Properties predicted by machine learning for known or invented materials:

[ML-r2SCAN] (010) Ca3B2S6 surface [C2/c]: ionization potential (IP) = 5.09 eV
[ML-r²SCAN+rVV10] BP(111)B (F-43m) on Ta5Si3(110) (I4/mcm) (remark: this method failed a lab check): interfacial work of separation = 4.28 J/m²
[ML-r²SCAN with hybrid band edges] amorphous In0.7Ge0.3O1.65 on GaN (remark: a learned potential made the glass; this method failed a lab check): CBO (barrier for electrons) = -1.05 eV
[ML-RPBE] (11-2) Y2InSi surface [P2_1/m]: work function Φ = 3.61 eV